# Output of a DFT surrogate for known or invented materials (not simulated directly)

At the ML-r²SCAN+rVV10 level, Cs8LaAg2Cl13 (space group P3m1) shows an enthalpy of formation of -2.1 eV/atom.
According to ML-HSE06 + spin-orbit coupling, Zn0.4375Cd0.5625Se/Cd0.375Mg0.625S0.4375Se0.5625 on Zn0.375Cd0.625Se(001) (remark: this method failed a lab check) has a valence band offset of Zn0.4375Cd0.5625Se with respect to Cd0.375Mg0.625S0.4375Se0.5625 of 0.6 eV.
At the ML-r²SCAN+rVV10 level, LiAs10MoTe8O4 (space group Cm) shows an enthalpy of formation of -0.4 eV/atom.
According to ML-r²SCAN+rVV10, In4GeSb3Se4 (space group Pnna) has a mh of 0.9 m_e.
At the ML-r²SCAN+U+rVV10 level, Ti4H9Li2MoCrS9 (space group C2/m) shows an electron effective mass of 2.0 m_e.
According to ML-r²SCAN+rVV10 with HSE06 band edges, Ni(001) on top of MgAl2O4(001) has an Ec − EF at the interface of 3.2 eV.
According to ML-r²SCAN+rVV10 with HSE06 band edges, Cu(001) on top of MoO3(100) has an Ec − EF at the interface of 0.4 eV.
According to ML-r²SCAN+rVV10, BaYLiSe3 (space group P2_1/m) has a mh of 1.0 m_e.
According to ML-r²SCAN, Si(SO4)2 (space group Pnma) has an electron effective mass of 0.6 m_e.
According to ML-r²SCAN+rVV10, amorphous C66La34 at 2.901 g/cm³ (remark: a learned potential made the glass) has a formation energy per atom of -0.1 eV/atom.
At the ML-r²SCAN+rVV10 with HSE06 band edges level, the single-layer MoSi2N4/Sb(01-12) interface (remark: this method failed a lab check) shows an Ec − EF at the interface of 0.5 eV.
At the ML-r²SCAN+rVV10 level, amorphous La53Y29Al18 oxynitride with 50% N (remark: a learned potential made the glass) shows a Young's modulus E of 83 GPa.
At the ML-r²SCAN+rVV10 level, AgZnGaS3 (space group I-42d) (temperature: 300) shows a lattice contribution to the thermal conductivity at room temperature (directional average, single isotope per element, r2SCAN + BTE) of 2.2 W m-1 K-1.
At the ML-r²SCAN+rVV10 level, Cs5CuH3Br4 (space group C2/c) (remark: without LO-TO splitting) shows a top zone-centre optical mode of 1367 cm^-1.
At the ML-r²SCAN+rVV10 level, RuAl(110) on top of Li3PO4(010) (remark: this method failed a lab check) shows a work of separation (WoS) of 0.6 J m⁻².
At the ML-r²SCAN with HSE06 band edges level, Pt3Ga on AlGaN2(000-1) (remark: this method failed a lab check) shows an Ec − EF at the interface of 2.5 eV.
According to ML-r²SCAN, Al and Zn on each other's sites in Zr2Zn15Al2 (space group R-3m) (charge: 0) has a formation energy of a close antisite pair of 0.0 eV.
According to an ML model of the study of a defect (r²SCAN+rVV10, against HSE06's band edges), a nitrogen-for-selenium substitution in K3NaSn3Se8 (space group P4/nbm) (remark: further charges may be stable) has a ΔHf of the defect at EF = E_VBM + Eg/2 in its most favorable growth limit of 3.2 eV.
According to ML-r²SCAN, ZnIrPrO4 (space group P4_122) has a shear modulus of 45 GPa.
According to ML-r²SCAN, the (001) facet of YGaO3 (space group Pnma) (from the bulk band edges) has a valence band maximum below the vacuum level of 6.4 eV.
At the ML-r²SCAN level, Ni45W25La30 glass (remark: a learned potential made the glass) shows a mass density ρm of 9.8 g/cm3.
According to ML-r²SCAN+rVV10, Y0.8Al0.2O0.409N0.727 glass (remark: a learned potential made the glass) has a Young's modulus E of 114 GPa.
At the ML-r²SCAN with hybrid band edges level, a film of a-Ti0.9Hf0.1O1.22P0.52 on GaN (remark: a learned potential made the glass; this method failed a lab check) shows an electron tunneling barrier of 0.5 eV.
At the ML-r²SCAN level, Ag2YWO4(PO4) (space group Ibca) shows an electron effective mass of 1.0 m_e.